Output of a DFT surrogate for known or invented materials

Calculations on ThZrSnN (P6̄m2) with ML-r2SCAN yield an ε2 at 0.75 eV excluding the intraband (Drude) term of 39.8.
Calculations on MgWHf6 (P4/mmm) with ML-r2SCAN yield an ε2 at 0.75 eV excluding the intraband (Drude) term of 54.
With ML-r2SCAN+rVV10, we obtain for ordered TiSe₀.₅S₁.₅ (R3̄m) an ε2 at 0.75 eV excluding the intraband (Drude) term of 5.2.
Calculations on Zr₅In (P6̄2m) with ML-r2SCAN yield an ε2 at 0.75 eV excluding the intraband (Drude) term of 65.
With ML-r2SCAN, we obtain for ordered Hf₀.₃₇₅Zr₂.₆₂₅Rh₄ (P2₁) an ε2 at 0.75 eV excluding the intraband (Drude) term of 51.1.
With ML-r2SCAN, we obtain for BaSrNi₄Si₂ (P6̄m2) an ε2 at 0.75 eV excluding the intraband (Drude) term of 7.2.
With ML-r2SCAN, we obtain for Cr₃Ru₁₃Si₁₆ (R3) an ε2 at 0.75 eV excluding the intraband (Drude) term of 18.9.
Calculations on YCr₄CoMo₄C₂ (P4/mmm) with ML-r2SCAN yield an ε2 at 0.75 eV excluding the intraband (Drude) term of 51.0.
With ML-r2SCAN, we obtain for Ti6CoTe2 (P-62m) an ε2 at 0.75 eV excluding the intraband (Drude) term of 45.6.
Calculations on Ta₃Al₁₆Co₄₈Ni₉ (P4/mmm) with ML-r2SCAN yield an ε2 at 0.75 eV excluding the intraband (Drude) term of 52.
Calculations on CaZn₂Ge₂Ru₂C₂ (P4mm) with ML-r2SCAN yield an ε2 at 0.75 eV excluding the intraband (Drude) term of 22.4.
With ML-r2SCAN, we obtain for Sc8Ga6Ag4Sb (I4/mmm) an ε2 at 0.75 eV excluding the intraband (Drude) term of 40.2.
With ML-r2SCAN, we obtain for Nb₉Al₂Ge₂C₅ (Pnma) an ε2 at 0.75 eV excluding the intraband (Drude) term of 48.4.
With ML-r2SCAN, we obtain for TbZn₆Fe₆Pd (P4mm) an ε2 at 0.75 eV excluding the intraband (Drude) term of 58.
Calculations on BaCaBiGaO₆ (F4̄3m) with ML-r2SCAN yield an ε2 at 0.75 eV excluding the intraband (Drude) term of 1.20.
With ML-r2SCAN, we obtain for BaPd₆P₂ (P4/mmm) an ε2 at 0.75 eV excluding the intraband (Drude) term of 37.8.
Calculations on Ti4Co3Rh3S2F4 (P4/mmm) with ML-r2SCAN yield an ε2 at 0.75 eV excluding the intraband (Drude) term of 18.6.
With ML-r2SCAN, we obtain for Sr₃Ag₂Al₇ (R3̄m) an ε2 at 0.75 eV excluding the intraband (Drude) term of 47.6.
With ML-r2SCAN, we obtain for Zr18Al4Ga3Co14 (Cmmm) an ε2 at 0.75 eV excluding the intraband (Drude) term of 37.8.
Calculations on SPt₄ (P6̄m2) with ML-r2SCAN yield an ε2 at 0.75 eV excluding the intraband (Drude) term of 69.
Calculations on Sc₆MgAg₅ (Immm) with ML-r2SCAN yield an ε2 at 0.75 eV excluding the intraband (Drude) term of 24.7.
With ML-r2SCAN, we obtain for Sr3Cu4Ti4 (C2/m) an ε2 at 0.75 eV excluding the intraband (Drude) term of 38.3.
With ML-r2SCAN, we obtain for ScFe₄Ir₂ (I4/mmm) an ε2 at 0.75 eV excluding the intraband (Drude) term of 51.
Calculations on AgScSbS4 (Imma) with ML-r2SCAN yield an ε2 at 0.75 eV excluding the intraband (Drude) term of 1.44.
With ML-r2SCAN, we obtain for Sr₂Zn₂Sn (C2/c) an ε2 at 0.75 eV excluding the intraband (Drude) term of 36.3.
Calculations on NaTa₃N₅ (Cmcm) with ML-r2SCAN yield an ε2 at 0.75 eV excluding the intraband (Drude) term of 8.9.
With ML-r2SCAN, we obtain for NpSc₂₁Al₈Cu₁₈Ge₇ (P4̄) an ε2 at 0.75 eV excluding the intraband (Drude) term of 40.0.
With ML-r2SCAN, we obtain for NbInCu₂ (Pmmn) an ε2 at 0.75 eV excluding the intraband (Drude) term of 33.6.
Calculations on WCrSi₄ (P4/mmm) with ML-r2SCAN yield an ε2 at 0.75 eV excluding the intraband (Drude) term of 3.45.
Calculations on BaSr₅Ca₆V₃Rh₃ (Immm) with ML-r2SCAN yield an ε2 at 0.75 eV excluding the intraband (Drude) term of 37.3.
Calculations on ZnGa₅In₄ (C2/m) with ML-r2SCAN yield an ε2 at 0.75 eV excluding the intraband (Drude) term of 124.
With ML-r2SCAN, we obtain for Nd₁₄Sm₂FeSn₇Au₁₆ (P6̄m2) an ε2 at 0.75 eV excluding the intraband (Drude) term of 37.8.